Machine-learning estimates, not calculations

According to ML-estimated HSE06, the nearest-neighbour pair of the Ag-on-Hf substitution and F substituting for O in HfZrO4 (Pc) (an ordered alloy) has a neutral-state association energy of 5.18 eV.